{"formula": "Mo(110)/B-terminated W2B(001) (CuAl2 type)", "xc": "ML-r2SCAN+rVV10", "remark": "this method failed a lab check", "W_sep [J m⁻²]": 5.43}
{"formula": "CsRbMgGeTe4", "sg": "No. 23", "xc": "ML-r2SCAN+rVV10", "predicted band gap Eg [eV]": 1.16}
{"formula": "LiBe2Zn6CuSe9", "sg": "No. 139", "xc": "ML-r2SCAN", "valence-band hole effective mass [m_0]": 0.98}
{"formula": "LaHf3Ti9Al3", "sg": "No. 194", "xc": "ML-PBEsol", "room-temperature resistivity [micro-ohm cm]": 136}
{"formula": "MgCuP", "sg": "No. 62", "case": "C_{P} defect", "xc": "ML-r2SCAN with HSE06 band edges", "remark": "further charges may be stable", "(-/0) defect level above the top of the valence band [eV]": 0.00}
{"formula": "FeRh(100) [Pm-3m]/CdSe(10-10) [P6_3mc] junction", "xc": "ML-r2SCAN+rVV10", "remark": "this method failed a lab check", "W_sep [J m⁻²]": 1.76}
{"formula": "ScCu", "sg": "No. 221", "xc": "ML-r2SCAN", "K0 [GPa]": 97}
{"formula": "amorphous Al2O3–Be3Y interface", "xc": "ML-r2SCAN", "remark": "a learned potential made the glass; this method failed a lab check", "effective metal work function [eV]": 3.41}
{"formula": "1L-SnS contacted by Cd(10-10)", "xc": "ML-r2SCAN+rVV10 with HSE06 band edges", "remark": "this method failed a lab check", "n-type Schottky barrier [eV]": 0.84}
{"formula": "Hf2MoC3", "sg": "No. 194", "xc": "ML-r2SCAN", "formation enthalpy [eV per atom]": -0.74}
{"formula": "Ta2Al3FeSn2Pd16", "sg": "No. 123", "case": "(110) surface plane", "xc": "ML-r2SCAN", "surface energy [J m⁻²]": 1.69}
{"formula": "SrFeCa3", "sg": "I4mm", "case": "(100) surface", "xc": "ML-RPBE", "CO adsorption energy using the revised PBE functional of Hammer, Hansen and Nørskov [eV]": -1.51}